1. titanium dioxide (100) (P4$_{2}$/mnm) covered by silver molybdate (110) (Fd$\bar{3}$m): ML-r2SCAN+rVV10 with HSE06 band edges VBM of the film relative to the substrate 0.71 eV
2. monolayer WSSe (Se side down) on Au(110): ML-r2SCAN+rVV10 work of separation without relaxation 0.73 J/m2
3. Zn$_{2}$OS (space group No. 122), Ga$_{\mathrm{Zn}}$ center: ML-DFT-HSE06 (remark: further charges may be stable) (0/+) thermodynamic transition level above the valence band edge 2.57 eV
4. GaAlO$_{3}$ (space group No. 33), Mg$_{\mathrm{Al}}$ center: ML-DFT-HSE06 (remark: further charges may be stable) (−/0) thermodynamic transition level above the valence band edge 1.12 eV